ML-r2SCAN+rVV10 with HSE06 band edges predicts that monolayer WSi2N4 on ZrSiTe (remark: this method failed a lab check) has a Schottky barrier height for electrons of 1.9 eV.
ML-r2SCAN+rVV10 with HSE06 band edges predicts that monolayer HfSe2 on RuAl(110) (remark: this method failed a lab check) has a Schottky barrier height for electrons of 0.3 eV.
ML-r2SCAN+rVV10 with HSE06 band edges predicts that 1L-BiOBr in contact with PtTe (remark: this method failed a lab check) has a Schottky barrier height for electrons of 0.0 eV.
ML-r2SCAN+rVV10 with HSE06 band edges predicts that 1L-BiOBr in contact with VS2 (remark: this method failed a lab check) has a Schottky barrier height for electrons of 0.8 eV.